Machine-learning estimates for possibly hypothetical materials:

the crystalline HfTiN2–ZrO2 interface was studied in ML-r2SCAN (remark: a learned potential made the glass; this method failed a lab check), where its EWF equals 3.54 eV.
the LuV–ZrO2 interface was studied in ML-r2SCAN (remark: a learned potential made the glass; this method failed a lab check), where its EWF equals 3.57 eV.
Within ML-r2SCAN, the crystalline HfAlN2–ZrO2 interface, with 4.5 interfacial O atoms per nm² (remark: a learned potential made the glass; this method failed a lab check) is found to have an EWF of 3.57 eV.
Within ML-r2SCAN, the Mn–SiO2 interface (remark: a learned potential made the glass; this method failed a lab check) is found to have an EWF of 4.25 eV.
the Bi3Cu–Al2O3 interface was studied in ML-r2SCAN (remark: a learned potential made the glass; this method failed a lab check), where its EWF equals 4.36 eV.
Within ML-r2SCAN, the Ru3Ca–SiO2 interface (remark: a learned potential made the glass; this method failed a lab check) is found to have an EWF of 3.11 eV.
largely disordered Zr on amorphous ZrO2 was studied in ML-r2SCAN (remark: a learned potential made the glass; this method failed a lab check), where its EWF equals 3.60 eV.
Within ML-r2SCAN, the Mo3Ag–SiO2 interface (remark: a learned potential made the glass; this method failed a lab check) is found to have an EWF of 3.92 eV.
Within ML-r2SCAN, the Bi–ZrO2 interface, with 4.5 interfacial O atoms per nm² (remark: a learned potential made the glass; this method failed a lab check) is found to have an EWF of 4.76 eV.
Within ML-r2SCAN, the crystalline PtRu–HfO2 interface, with 2 interfacial O atoms per nm² (remark: a learned potential made the glass; this method failed a lab check) is found to have an EWF of 5.25 eV.
Within ML-r2SCAN, the largely disordered LuV–ZrO2 interface (remark: a learned potential made the glass; this method failed a lab check) is found to have an EWF of 3.51 eV.
the largely disordered CaTi–Al2O3 interface, with 4.5 interfacial O atoms per nm² was studied in ML-r2SCAN (remark: a learned potential made the glass; this method failed a lab check), where its EWF equals 3.16 eV.
Within ML-r2SCAN, MnCr on amorphous Al2O3 (remark: a learned potential made the glass; this method failed a lab check) is found to have an EWF of 4.16 eV.
Within ML-r2SCAN, crystalline HfAlN2 on amorphous HfO2 with 7 O/nm² between them (remark: a learned potential made the glass; this method failed a lab check) is found to have an EWF of 4.34 eV.
Within ML-r2SCAN, the crystalline NbTaN2–HfO2 interface, with 7 interfacial O atoms per nm² (remark: a learned potential made the glass; this method failed a lab check) is found to have an EWF of 5.27 eV.
Within ML-r2SCAN, the largely disordered Cd3Al–SiO2 interface (remark: a learned potential made the glass; this method failed a lab check) is found to have an EWF of 3.86 eV.
Sb3Y on amorphous Al2O3 with 2 O/nm² between them was studied in ML-r2SCAN (remark: a learned potential made the glass; this method failed a lab check), where its EWF equals 4.27 eV.
Within ML-r2SCAN, the GaTi–SiO2 interface (remark: a learned potential made the glass; this method failed a lab check) is found to have an EWF of 4.22 eV.
Within ML-r2SCAN, the HfNb–Al2O3 interface, with 2 interfacial O atoms per nm² (remark: a learned potential made the glass; this method failed a lab check) is found to have an EWF of 3.73 eV.
the crystalline MoNb–HfO2 interface was studied in ML-r2SCAN (remark: a learned potential made the glass; this method failed a lab check), where its EWF equals 3.89 eV.
Pb3Zn on amorphous Al2O3 was studied in ML-r2SCAN (remark: a learned potential made the glass; this method failed a lab check), where its EWF equals 4.05 eV.
Within ML-r2SCAN, the Ga3La–HfO2 interface (remark: a learned potential made the glass; this method failed a lab check) is found to have an EWF of 3.36 eV.
crystalline Cu on amorphous ZrO2 with 4.5 O/nm² between them was studied in ML-r2SCAN (remark: a learned potential made the glass; this method failed a lab check), where its EWF equals 5.38 eV.
the Ni3Sn–HfO2 interface was studied in ML-r2SCAN (remark: a learned potential made the glass; this method failed a lab check), where its EWF equals 4.21 eV.
largely disordered Sr3Ag on amorphous HfSiO4 was studied in ML-r2SCAN (remark: a learned potential made the glass; this method failed a lab check), where its EWF equals 3.61 eV.
Within ML-r2SCAN, the OsZr–HfSiO4 interface, with 4.5 interfacial O atoms per nm² (remark: a learned potential made the glass; this method failed a lab check) is found to have an EWF of 4.09 eV.
Within ML-r2SCAN, the Fe3Ru–ZrO2 interface (remark: a learned potential made the glass; this method failed a lab check) is found to have an EWF of 4.38 eV.
the Co3Ag–Al2O3 interface, with 4.5 interfacial O atoms per nm² was studied in ML-r2SCAN (remark: a learned potential made the glass; this method failed a lab check), where its EWF equals 5.19 eV.
Within ML-r2SCAN, largely disordered NbPb on amorphous Al2O3 (remark: a learned potential made the glass; this method failed a lab check) is found to have an EWF of 4.19 eV.
crystalline MnVN2 on amorphous Al2O3 with 4.5 O/nm² between them was studied in ML-r2SCAN (remark: a learned potential made the glass; this method failed a lab check), where its EWF equals 5.49 eV.
the crystalline Mo3WN4–ZrO2 interface, with 2 interfacial O atoms per nm² was studied in ML-r2SCAN (remark: a learned potential made the glass; this method failed a lab check), where its EWF equals 4.29 eV.
the CoPt–SiO2 interface was studied in ML-r2SCAN (remark: a learned potential made the glass; this method failed a lab check), where its EWF equals 4.80 eV.